At the ML-r2SCAN level, the orthorhombic Cu5Sb6Au10(010) surface (space group Imm2) shows a surface energy of 0.51 J/m².
At the ML-PBEsol level, the hexagonal V6ZrP4(21-30) surface (space group P-6m2) shows a surface energy of 2.40 J/m².
According to ML-r2SCAN, the (103) surface of Hf4MoNb3 (space group I4/mmm) has a surface energy of 2.07 J/m².
According to ML-r2SCAN, the hexagonal Zr3C(21-31) surface (space group P6_322) has a surface energy of 2.03 J/m².